Neither calculated nor measured, every value below is a machine-learned model's estimate of what the named method would find. Some random noise has been added.

If you need the pair binding strength (energy by which the neutral pair lies below its separate neutral constituents) for the Zn_i defect with one In atom in place of a host Ge atom as its nearest neighbour in germanium, ML-HSE06 gives 1.4 eV.
The ML-HSE06 data give the defect-pair binding energy for La substituting for Si with the Na-on-Si substitution as its nearest neighbour in SiGe (F-43m) (remark: all defects neutral) as 1.7 eV.
In this work, the binding energy (cost of moving the two defects far apart, all species neutral) for SiGe (F-43m) containing one As atom in place of a host Si atom and vanadium occupying one Ge site as nearest neighbours at the ML-HSE06 level is 1.0 eV.
With the ML-HSE06 functional, the complex binding energy (sum of the two neutral formation energies minus that of the neutral pair) for the 1NN complex of the H interstitial with a single Na interstitial in Ge works out to 0.8 eV.
The table lists the ML-HSE06 total binding energy (neutral cluster relative to all its separate neutral parts, positive if bound) for a vacancy with two Al and two Sn on neighbouring lattice sites in Si as about 4.2 eV.
The value we adopt for the ML-HSE06 pairing energy (isolated neutral defects minus neutral pair, positive if bound) of Mo at an interstitial site immediately neighbouring Cl at a site normally held by Si in silicon is about 1.9 eV.
Our ML-HSE06 estimate of the defect-pair binding energy for the nearest-neighbour configuration of the Sc interstitial and Pd on the Si sublattice in silicon (remark: all defects neutral) is 1.67 eV.
In ML-HSE06, the pair binding strength (energy by which the neutral pair lies below its separate neutral constituents) associated with a pair of adjacent defects in SiGe comprising interstitial Zn and one S atom in place of a host Ge atom is 1.9 eV.
Note that the ML-HSE06 interstitial trapping energy for Ge (Fd-3m) containing an interstitial Ta atom attached to the S2V cluster (remark: all defects neutral) is 3.1 eV.
Based on ML-HSE06, the overall binding energy for a vacancy decorated with one In and two Bi on adjacent substitutional sites in silicon (remark: all defects neutral) is estimated at 5.4 eV.
Turning to the nearest-neighbour configuration of Ru on the Si sublattice and a single Nb atom replacing Si in Si (Fd-3m), the ML-HSE06 binding energy (neutral pair relative to its separate neutral parts, positive if bound) amounts to 2.3 eV.
Evaluating the neutral-interstitial binding energy for the defect in germanium made by adding Pd at an interstitial site to the Si2V cluster with ML-HSE06 gives 4.0 eV.
The value we adopt for the ML-HSE06 total binding energy (fully separated minus clustered, neutral charge states throughout) of the dopant-decorated vacancy ZnB3V in Ge is 0.8 eV.
Applied to Mg substituting for Si paired with the Ag interstitial at nearest-neighbour distance in SiGe, ordered as zinc blende (the real alloy is random), ML-HSE06 gives the neutral binding energy (referenced to the two isolated neutral defects, positive if pairing is favoured) as 1.88 eV.
According to ML-HSE06, the neutral-pair binding energy (positive when the pair is more stable than its separate neutral parts) for W on the Ge sublattice and Co occupying one Ge site on neighbouring sites in SiGe (F-43m) equals 0.3 eV.
For the pair binding energy (neutral charge states, negative if unbound) for the 1NN complex of substitutional S on the Si site with Sc at an interstitial site in SiGe, ordered as zinc blende (the real alloy is random), the ML-HSE06 value is 2.00 eV.
For the complex formed when H at an interstitial site joins the C4V complex in Si (remark: all defects neutral), the interstitial-to-cluster binding energy expected from ML-HSE06 is about 3.5 eV.
For the defect in germanium made by adding the Nb_i defect to the Te4V cluster, the interstitial trapping energy (energy before capture minus energy after, neutral charge states throughout) at the ML-HSE06 level of theory is about 1.4 eV.
